ML estimates for possibly hypothetical materials (not simulated directly)

At the ML model of a dielectric-dependent hybrid+SOC level, the Sr0.5Pb0.5SnO3/Ba0.5Sr0.5Zr0.75Sn0.25O3 heterojunction (substrate: Y0.5Bi0.5ScO3(001)) (remark: this method failed a lab check) shows a barrier height for holes going from Sr0.5Pb0.5SnO3 to Ba0.5Sr0.5Zr0.75Sn0.25O3 of 1.1 eV.
At the ML-r2SCAN level, a neutral N vacancy in DyZr3N2 in P2/m (N-rich) shows a formation energy of 4.2 eV.
According to ML-r2SCAN and HSE06, Ba2Cl3F13 in P1 has an ε(0) of 8.
According to ML-HSE06, ZrCoKSe3 in Cmcm has a predicted energy gap of 0.7 eV.
At the ML-r2SCAN+rVV10 level, RbHoS2(11-20)/BiI3(0001) (remark: this method failed a lab check) shows an interface separation energy of 0.3 J/m2.
At the ML-DD-RSH-CAM level, an O vacancy in Nb2Ra4O9 in P6_3/m (remark: further charges may be stable) shows a (0/-) CTL above the VBM of 5.5 eV.
At the ML-HSE06 level, the (110) surface of Co4Fe6O13 in I-43m (from the bulk band edges) shows an ionization potential (IP) of 6.8 eV.
According to ML-r2SCAN+rVV10, the LaSe(100) surface in Fm-3m has a WF of 2.4 eV.